Machine-learning estimates, not calculations

{"compound": "Os(0001) [P6_3/mmc]/GdNbO4(22-1) [C2/c] interface", "method": "surrogate r2SCAN+rVV10", "remark": "this method failed a lab check: work of separation", "work of separation [J/m²]": 1.7}
{"compound": "Fm-3m Mg2Ge(110) on R-3m RbYS2(10-14)", "method": "surrogate r2SCAN+rVV10", "work of separation [J/m²]": 0.8}
{"compound": "Cd(0001) [P6_3/mmc]/TaNi2(110) [I4/mmm] interface", "method": "surrogate r2SCAN+rVV10", "work of separation [J/m²]": 2.5}
{"compound": "P-6m2 LiPd(0001) on Fd-3m ZnAl2S4(111)", "method": "surrogate r2SCAN+rVV10", "remark": "this method failed a lab check: work of separation", "work of separation [J/m²]": 2}
{"compound": "CuAu(110) [P4/mmm]/YIr2(111) [Fd-3m] interface", "method": "surrogate r2SCAN+rVV10", "work of separation [J/m²]": 3.1}
{"compound": "Si2CN4(100) [Aea2]/Na2Se(111) [Fm-3m] interface", "method": "surrogate r2SCAN+rVV10", "work of separation [J/m²]": 0.6}
{"compound": "V8N(100) [P4_2/mnm]/SiC(110) [F-43m] interface", "method": "surrogate r2SCAN+rVV10", "remark": "this method failed a lab check: work of separation", "work of separation [J/m²]": 5.6}
{"compound": "BaPd(010) [Cmcm]/SrMg2Sb2(10-11) [P-3m1] interface", "method": "surrogate r2SCAN+rVV10", "remark": "this method failed a lab check: work of separation", "work of separation [J/m²]": 0.8}
{"compound": "Ir(111)/YVO4(110) stack", "method": "surrogate r2SCAN+rVV10", "remark": "this method failed a lab check: a work of adhesion's change between two substrates", "work of separation [J/m²]": 1}
{"compound": "CuGaSe2(110) [I-42d]/Sr2Ta2O7(010) [Cmcm] interface", "method": "surrogate r2SCAN+rVV10", "work of separation [J/m²]": 0.7}
{"compound": "TaP(001) [I4_1md]/ZnSnAs2(110) [I-42d] interface", "method": "surrogate r2SCAN+rVV10", "remark": "this method failed a lab check: work of separation", "work of separation [J/m²]": 3.1}
{"compound": "SrHg(110) [Pm-3m]/YPt2(110) [Fd-3m] interface", "method": "surrogate r2SCAN+rVV10", "work of separation [J/m²]": 2.4}
{"compound": "Fm-3m InTe(100) on P63/mmc Mg(10-10)", "method": "surrogate r2SCAN+rVV10", "work of separation [J/m²]": 1}
{"compound": "NiAl(110)/TiSi(001) stack", "method": "surrogate r2SCAN+rVV10", "remark": "this method has passed no lab check, and failed one on pairs that react", "work of separation [J/m²]": 2.8}
{"compound": "P-3m1 BaMg2Bi2(0001) on P42/mbc SeO2(100)", "method": "surrogate r2SCAN+rVV10", "work of separation [J/m²]": 0.9}
{"compound": "CuTe(001) [Pmmn]/Rb2O(110) [Fm-3m] interface", "method": "surrogate r2SCAN+rVV10", "remark": "this method failed a lab check: work of separation", "work of separation [J/m²]": 0.5}
{"compound": "Li(100) [Im-3m]/ZrAl3(001) [I4/mmm] interface", "method": "surrogate r2SCAN+rVV10", "work of separation [J/m²]": 2}
{"compound": "P42/mnm RuO2(100) on P4/mmm NbRu(101)", "method": "surrogate r2SCAN+rVV10", "work of separation [J/m²]": 4.7}
{"compound": "TiSi(210) [Pnma]/TiSi2(001) [Cmcm] interface", "method": "surrogate r2SCAN+rVV10", "work of separation [J/m²]": 2.4}
{"compound": "MgV2O6(001) [C2/m]/Ag2O(110) [Pn-3m] interface", "method": "surrogate r2SCAN+rVV10", "work of separation [J/m²]": 0.7}
{"compound": "Cu(001) on GeO2(101) (rutile structure)", "method": "surrogate r2SCAN+rVV10", "remark": "this method failed a lab check: a work of adhesion's change between two substrates", "work of separation [J/m²]": 1.7}
{"compound": "TbZn(111) [Pm-3m]/Hf3Al3C5(0001) [P6_3/mmc] interface", "method": "surrogate r2SCAN+rVV10", "work of separation [J/m²]": 2.7}
{"compound": "Pnma TiB(210) on P63cm GdInO3(10-10)", "method": "surrogate r2SCAN+rVV10", "remark": "this method failed a lab check: work of separation", "work of separation [J/m²]": 2.4}
{"compound": "CoSi(100) [P2_13]/Cr(111) [Im-3m] interface", "method": "surrogate r2SCAN+rVV10", "work of separation [J/m²]": 3.7}
{"compound": "KZnF3(110) [Pm-3m]/CaF2(110) [Fm-3m] interface", "method": "surrogate r2SCAN+rVV10", "work of separation [J/m²]": 0.8}
{"compound": "LaMg2(111) [Fd-3m]/Na2PtO2(011) [Immm] interface", "method": "surrogate r2SCAN+rVV10", "remark": "this method failed a lab check: work of separation", "work of separation [J/m²]": 1.1}
{"compound": "Ru2B3(10-10) [P6_3/mmc]/CuSe2(010) [Pnnm] interface", "method": "surrogate r2SCAN+rVV10", "work of separation [J/m²]": 1.8}
{"compound": "Ni2Si(001) [Pnma]/MgCN2(11-20) [R-3m] interface", "method": "surrogate r2SCAN+rVV10", "remark": "this method failed a lab check: work of separation", "work of separation [J/m²]": 1}
{"compound": "TiO2(101) [I4_1/amd]/PbSb2O6(10-11) [P-31m] interface", "method": "surrogate r2SCAN+rVV10", "work of separation [J/m²]": 1.1}
{"compound": "HoMg(110) [Pm-3m]/PdCu3(111) [Pm-3m] interface", "method": "surrogate r2SCAN+rVV10", "work of separation [J/m²]": 3.1}
{"compound": "NbRu(110) [P4/mmm]/Ho(10-10) [P6_3/mmc] interface", "method": "surrogate r2SCAN+rVV10", "work of separation [J/m²]": 3.6}
{"compound": "ScRh3(110) [Pm-3m]/SrNbO3(010) [Pnma] interface", "method": "surrogate r2SCAN+rVV10", "work of separation [J/m²]": 3.1}